# Neural-network predictions for real and hypothetical materials (not calculations)

ML-r2SCAN run on orthorhombic YBiS3 in Pnma, orthorhombic finished: m* (hole polaron) = 1.30 mₑ
ML-r²SCAN+rVV10 and r²SCAN run on orthorhombic platinum diiodide in Cmcm, orthorhombic finished: m* (hole polaron) = 1.12 mₑ
ML-r2SCAN run on Tb3TaO7 in P42/mmc finished: m* (hole polaron) = 5.3 mₑ
ML-r2SCAN run on orthorhombic Y3NbAl10O22 in Pbcn, orthorhombic finished: m* (hole polaron) = 11.3 mₑ
ML-r²SCAN+rVV10 and r²SCAN run on rhombohedral Na2Tb2Ag2S7 in R-3m, rhombohedral finished: m* (hole polaron) = 2.00 mₑ
ML-r2SCAN run on monoclinic Li6YZn3P5 in C2, monoclinic finished: m* (hole polaron) = 0.49 mₑ
ML-r²SCAN+rVV10 and r²SCAN run on monoclinic Rb2Zr3Cu2Sb2S10 in C2/m, monoclinic finished: m* (hole polaron) = 2.24 mₑ
ML-r2SCAN run on Ba2Ca3Zn2Sn3S13 in Pnma finished: m* (hole polaron) = 2.85 mₑ
ML-r2SCAN run on monoclinic Nb2ZnCo6Au2O18 in C2/c, monoclinic finished: m* (hole polaron) = 6.7 mₑ
ML-r2SCAN run on monoclinic AgPt2S3 in C2/m, monoclinic finished: m* (hole polaron) = 0.85 mₑ
ML-r2SCAN run on triclinic Lu3HfBe4PbO11 in P-1, triclinic finished: m* (hole polaron) = 4.4 mₑ
ML-r2SCAN run on trigonal SrMg2As2 in P-3m1, trigonal finished: m* (hole polaron) = 0.62 mₑ